# Neural-network predictions for possibly hypothetical materials (not first-principles results)

| Compound | Symmetry | Theory | Shear modulus G [GPa] |
|---|---|---|---|
| InSiTe | R-3m | ML-r2SCAN+rVV10 | 19.2 |
| Tl₂Cd₂SnS₄ | Ibam, no. 72 | ML-r2SCAN+rVV10 | 10.5 |
| BaPtInSn2 | Imm2 | ML-DFT-r2SCAN | 28.6 |
| Ca₄Ga₂Sb₂Te₃ | R-3m, no. 166 | ML-DFT-r2SCAN | 28.2 |
| NiCaO₂ | I4/mcm, no. 140 | ML-DFT-r2SCAN | 69 |
| LaFeCoNiB | P-4m2 | ML-DFT-r2SCAN | 50 |
| Ba4AgCu3 | Pmm2 | ML-DFT-r2SCAN | 9.4 |
| Y₂Pt₆Ga | C2/m, no. 12 | ML-DFT-r2SCAN | 54 |
| Hf₃Zr₃SnSi₂ | P-62m, no. 189 | ML-DFT-r2SCAN | 78 |
| Y₂Ga₄O₉ | C2/m, no. 12 | ML-DFT-PBEsol | 52 |
| Ta3TiCo8 | R3m | ML-DFT-r2SCAN | 98 |
| PdSnGe | F-43m, no. 216 | ML-DFT-r2SCAN | 15.0 |
| Ta₂V₇Fe₇Si₇Ni₁₂ | P1, no. 1 | ML-DFT-r2SCAN | 102 |
| Sr4Zr3O10 | Fmm2 | ML-DFT-r2SCAN | 74 |
| Mo₂WF₁₀ | Cmcm, no. 63 | ML-r2SCAN+U+rVV10 | 18.9 |
| Hf₃Sc₄Ir₂ | Pmmm, no. 47 | ML-DFT-r2SCAN | 45.1 |
| BiMn₂LaP₂O₁₀ | P2₁/m, no. 11 | ML-r2SCAN+U | 40.6 |
| KHf₅S₈ | C2/m, no. 12 | ML-DFT-r2SCAN | 36.4 |
| Zn₂ZrSiO₆ | Fm-3m, no. 225 | ML-DFT-r2SCAN | 103 |
| Ca₈In₂Ga | C2/m, no. 12 | ML-DFT-r2SCAN | 17.8 |
| Ta₂Nb₅In₂Te₅ | P-6m2, no. 187 | ML-DFT-r2SCAN | 33.4 |
| LaCa₂Ge | P4/mmm, no. 123 | ML-DFT-r2SCAN | 26.1 |
| Nd3Os4Si13 | Pm-3n | ML-DFT-r2SCAN | 85 |
| Ba₂Pb₂Ti₃O₁₀ | Fmm2, no. 42 | ML-DFT-r2SCAN | 46.1 |
| YCu3 | Pm-3m | ML-DFT-r2SCAN | 24.0 |
| CaGa₂P₂ | P6₃/mmc, no. 194 | ML-DFT-PBEsol | 51 |
| AlTiN | I4₁md, no. 109 | ML-DFT-r2SCAN | 100 |
| Y₅NbSe₄ | I4/mmm, no. 139 | ML-DFT-r2SCAN | 43.6 |
| LaIr₄Ge₈ | I4/mmm, no. 139 | ML-DFT-r2SCAN | 74 |
| Mg₂Al₃Ga₃Ni | P4/mmm, no. 123 | ML-DFT-r2SCAN | 33.1 |
| SrRu₂Te₅ | Pmn2₁, no. 31 | ML-DFT-r2SCAN | 33.5 |
| LaMgAg₂Al₂ | P-6m2, no. 187 | ML-DFT-r2SCAN | 36.3 |